Estimated by a model fitted to DFT

1. β-Ga2O3, complex of a substitutional iron impurity at the gallium site and a substitutional iron impurity at the gallium site: surrogate DFT-HSE06 pair binding energy (Fermi energy at mid-gap, positive if bound) 0.1 eV
2. wurtzite AlN, complex of a substitutional chlorine impurity at the nitrogen site and a substitutional titanium impurity at the aluminum site: ML-predicted DFT-HSE06 pair binding energy (neutral defects, positive if bound) 1.46 eV
3. ZnS [F-43m], migration of the lanthanum interstitial, zinc-blende, q=+3: surrogate DFT-r2SCAN migration barrier 1.32 eV
4. 3C-SiC [F-43m], Ge on Si's site next to O on C's site: ML-predicted DFT-HSE06 pair binding energy ((Ge_Si–O_C)^{••} from Ge_Si^{×} + O_C^{••}, positive if bound) 0.1 eV